Q: What does ML-r2SCAN give for tetragonal Rh2PtFeSc5Ba6 (P-4m2)?
A: The free-carrier plasma frequency is 1.8 eV.

Task: estimate the ML-r2SCAN result for ZrFe3 (Pm-3m).
Answer: free-carrier plasma frequency 4.6 eV

Q: What does ML-r2SCAN give for Ta2Pd (P21/m)?
A: The free-carrier plasma frequency is 4.6 eV.

Q: What does ML-r2SCAN give for orthorhombic Fe2Mn4Zr3Si6 (Pbcm)?
A: The free-carrier plasma frequency is 1.4 eV.

Q: What does ML-r2SCAN give for tetragonal MnCr3SiMo2Rh4 (I4/mmm)?
A: The free-carrier plasma frequency is 3.0 eV.

Q: What does ML-r2SCAN give for orthorhombic Pt16Cu13Mg18Li10 (Pmm2)?
A: The free-carrier plasma frequency is 4.8 eV.

Q: What does ML-r2SCAN give for tetragonal Ag2Cr3Li4Te4Se8 (I-4m2)?
A: The free-carrier plasma frequency is 1.8 eV.

Q: What does ML-r2SCAN give for tetragonal Cd2RhSc2 (I4/mmm)?
A: The free-carrier plasma frequency is 4.4 eV.